ThPa$_{3}$Al$_{3}$GaFe$_{8}$ [Cmmm, orthorhombic]
functional: ML-r2SCAN meta-GGA
plasma energy ħω_p: 2.5 eV

Ce$_{3}$Al$_{4}$Si$_{6}$ [P$\bar{3}$m1, trigonal]
functional: ML-r2SCAN meta-GGA
plasma energy ħω_p: 2.7 eV